Surrogate-model predictions

- hexagonal YSi2(11-20)/cubic K2PtCl6(111) junction: ML-estimated r2SCAN+rVV10 (remark: this method failed a lab check: work of separation) separation work 0.68 J/m^2
- cubic HoRh(100)/orthorhombic CaH2(100) junction: ML-estimated r2SCAN+rVV10 (remark: this method failed a lab check: work of separation) separation work 2.2 J/m^2
- orthorhombic Pd3S(111)/tetragonal Ba2HfS4(110) junction: ML-estimated r2SCAN+rVV10 (remark: this method failed a lab check: work of separation) separation work 1.4 J/m^2
- Ni(111) bonded to ζ-Fe2N-type Mo2C(101): ML-estimated r2SCAN+rVV10 (remark: this method has passed no lab check, and failed one on pairs that react) ideal work of separation (W_sep) 4.12 J/m^2
- cubic Cu3Au(100)/cubic VIr3(110) junction: ML-estimated r2SCAN+rVV10 separation work 4.08 J/m^2
- cubic Pd(110)/orthorhombic InPO4(001) junction: ML-estimated r2SCAN+rVV10 (remark: this method failed a lab check: work of separation) separation work 1.83 J/m^2
- P31c Si3N4(10-10) on Pnma SrTa2O6(100): ML-estimated r2SCAN+rVV10 separation work 2.59 J/m^2
- cubic PaN(100)/cubic YPt3(110) junction: ML-estimated r2SCAN+rVV10 separation work 4.46 J/m^2
- monoclinic TaSb2(20-1)/cubic HfW2(100) junction: ML-estimated r2SCAN+rVV10 separation work 3.25 J/m^2
- cubic K(111)/rhombohedral Bi2Te2S(0001) junction: ML-estimated r2SCAN+rVV10 (remark: this method failed a lab check: work of separation) separation work 0.92 J/m^2
- orthorhombic CaAg(010)/orthorhombic Cu2HgSiS4(010) junction: ML-estimated r2SCAN+rVV10 (remark: this method failed a lab check: work of separation) separation work 1.16 J/m^2
- tetragonal MoSi2(001)/hexagonal YB2(10-11) junction: ML-estimated r2SCAN+rVV10 separation work 2.73 J/m^2
- orthorhombic Nb2C(100)/hexagonal Mg(10-10) junction: ML-estimated r2SCAN+rVV10 separation work 2.77 J/m^2
- P42/nmc HfO2(100) on Fm-3m Mg2Si(110): ML-estimated r2SCAN+rVV10 separation work 1.61 J/m^2
- hexagonal C(0001)/orthorhombic AlO2H(100) junction: ML-estimated r2SCAN+rVV10 (remark: this method failed a lab check: work of separation) separation work 0.25 J/m^2
- Ca(111) bonded to monazite-type LaPO4(010): ML-estimated r2SCAN+rVV10 (remark: this method failed a lab check: a work of adhesion's change between two substrates) ideal work of separation (W_sep) 0.79 J/m^2
- Fm-3m Rh(100) on Cmcm SrSn(001): ML-estimated r2SCAN+rVV10 separation work 2.71 J/m^2
- tetragonal MoO2(001)/orthorhombic Ag2SiO3(001) junction: ML-estimated r2SCAN+rVV10 (remark: this method failed a lab check: work of separation) separation work 1 J/m^2
- cubic Rb2S(110)/cubic AlAs(110) junction: ML-estimated r2SCAN+rVV10 separation work 0.86 J/m^2
- cubic GeTe(100)/cubic SrS(100) junction: ML-estimated r2SCAN+rVV10 separation work 0.64 J/m^2
- Pm-3m CsAu(110) on P2/c Lu2WO6(001): ML-estimated r2SCAN+rVV10 separation work 0.87 J/m^2
- cubic PdCu3(110)/orthorhombic RuB2(100) junction: ML-estimated r2SCAN+rVV10 separation work 3.63 J/m^2
- cubic LaZn(110)/orthorhombic RbO(011) junction: ML-estimated r2SCAN+rVV10 (remark: this method failed a lab check: work of separation) separation work 0.61 J/m^2
- hexagonal Ti(10-10)/cubic Ca3PN(110) junction: ML-estimated r2SCAN+rVV10 (remark: this method failed a lab check: work of separation) separation work 1.95 J/m^2
- trigonal Ta2C(10-10)/trigonal La2O2Se(01-11) junction: ML-estimated r2SCAN+rVV10 (remark: this method failed a lab check: work of separation) separation work 1.87 J/m^2
- cubic TbAs(100)/tetragonal BaMoO4(001) junction: ML-estimated r2SCAN+rVV10 (remark: this method failed a lab check: work of separation) separation work 0.94 J/m^2
- Fm-3m Cu(111) on Pnma BaSi2O5(100): ML-estimated r2SCAN+rVV10 (remark: this method failed a lab check: work of separation) separation work 0.36 J/m^2
- tetragonal Pd4S(110)/cubic Al(100) junction: ML-estimated r2SCAN+rVV10 separation work 4.76 J/m^2
- cubic YZn(100)/trigonal BaMg2Bi2(0001) junction: ML-estimated r2SCAN+rVV10 (remark: this method failed a lab check: work of separation) separation work 1.67 J/m^2
- orthorhombic NiSi(111)/orthorhombic Hf3AlN(001) junction: ML-estimated r2SCAN+rVV10 separation work 4.67 J/m^2
- tetragonal Pr2O2Te(101)/orthorhombic GeS(100) junction: ML-estimated r2SCAN+rVV10 separation work 0.46 J/m^2
- Pbam Y4C5(010) on P63mc Ru7B3(0001): ML-estimated r2SCAN+rVV10 separation work 4.74 J/m^2